Predictions of a model fitted to DFT for known or invented materials (not simulated directly).

ML-HSE predicts that LiCrPO4 in P21/m has an estimated band gap of 4.03 eV. ML-GW (G₀W₀@r2SCAN) predicts that europium tungsten oxide (Eu2W2O9) in P-1 has an estimated band gap of 2.80 eV. ML-HSE predicts that Pb3MgSe2S2 in I4/mmm has an estimated band gap of 0.72 eV. ML-HSE predicts that rubidium potassium beryllium oxide (Rb2K4Be2O5) in Imm2 has an estimated band gap of 3.54 eV.